Machine-learning estimates, not calculations

formula	space group	system	functional	result
m-HfO2	-	Ta at a Hf site beside Re on the Hf site	surrogate HSE06	binding energy of the pair in charge state -1 0.33 eV
3C-SiC	F-43m	S substituting for Si paired with an extra F atom between lattice sites at nearest-neighbour distance	ML-predicted HSE06	neutral-state association energy 3.13 eV